ML-r²SCAN gives a (103) slab of CsLi2CaNiAsO6 [P-1, triclinic] (from the bulk band edges) an ionization potential of 4.5 eV. ML-r²SCAN predicts that a (100) slab of Ba2AcIrO6 [P-1, triclinic] (from the bulk band edges) has an ionization potential of 2.6 eV. ML-r²SCAN gives a (100) slab of alpha-Ca3Al2N4 (from the bulk band edges) an ionization potential of 2.9 eV. ML-r2SCAN+rVV10 predicts that the (001) surface of Na2CuO2F4 [C2/m] (from the bulk band edges) has an ionization potential of 6.1 eV. ML-r²SCAN gives the (100) surface of Dy2SnO5 [Cmc21] (from the bulk band edges) (remark: 4f levels left out) an ionization potential of 6.0 eV. ML-HSE06 predicts that a (012) slab of RaGeO3 [P21/c, monoclinic] (from the bulk band edges) has an ionization potential of 6.9 eV. ML-r²SCAN gives a (311) slab of Al2Cr2B3S3O5 [Cmce, orthorhombic] (from the bulk band edges) an ionization potential of 5.0 eV. ML-HSE06 predicts that a (110) slab of SrF2 [Fm-3m, cubic] (from the bulk band edges) has an ionization potential of 8.5 eV. ML-r2SCAN+rVV10 predicts that a (100) slab of LaYSe3 [Pnma, orthorhombic] (from the bulk band edges) has an ionization potential of 5.7 eV. ML-r2SCAN+U gives a (110) slab of SrTiO3 [Pm-3m, cubic] (from the bulk band edges) an ionization potential of 6.5 eV. ML-r²SCAN predicts that a (0001) slab of ZnGeO3 [R-3, rhombohedral] (from the bulk band edges) has an ionization potential of 6.7 eV. ML-HSE06 predicts that a (001) slab of Ba2MgGa6O12 [P-1, triclinic] (from the bulk band edges) has an ionization potential of 7.0 eV. ML-r2SCAN+rVV10 predicts that a (100) slab of ScYSe3 [Pnma, orthorhombic] (from the bulk band edges) has an ionization potential of 5.8 eV. ML-r2SCAN+rVV10 predicts that the (21-31) surface of Na2SrZnAs2 [R32] (from the bulk band edges) has an ionization potential of 3.2 eV. ML-r2SCAN+rVV10 predicts that a (10-1) slab of RbAcTiSe4 [P21/m, monoclinic] (from the bulk band edges) has an ionization potential of 4.8 eV. ML-HSE06 gives a (110) slab of ordered Ba0.8Sr0.2F2 [I4/m, tetragonal] (from the bulk band edges) an ionization potential of 8.2 eV. ML-r2SCAN+rVV10 predicts that a (010) slab of AgCuTiSe3 [C2/m, monoclinic] (from the bulk band edges) has an ionization potential of 5.3 eV. ML-r²SCAN predicts that a (0001) slab of Dy2O2S [P63/mmc, hexagonal] (from the bulk band edges) (remark: 4f levels left out) has an ionization potential of 5.5 eV. ML-HSE06 gives the (110) surface of Lu3Bi5O12 [Ia-3d] (from the bulk band edges) an ionization potential of 5.6 eV. ML-HSE06 gives a (011) slab of Ta2GeF12 [P-1, triclinic] (from the bulk band edges) an ionization potential of 9.7 eV. ML-HSE06 gives the (001) surface of K10Rb2Sr3As3F27 [P4mm] (from the bulk band edges) an ionization potential of 6.0 eV. ML-r²SCAN predicts that a (001) slab of CaRu(AsO4)2 [C2/m, monoclinic] (from the bulk band edges) has an ionization potential of 4.2 eV. ML-r²SCAN predicts that a (001) slab of Sr2TiO4 [Fddd, orthorhombic] (from the bulk band edges) has an ionization potential of 6.5 eV. ML-HSE06 predicts that a (02-27) slab of BaAl2Se(BSe3)2 [R32, rhombohedral] (from the bulk band edges) has an ionization potential of 6.5 eV.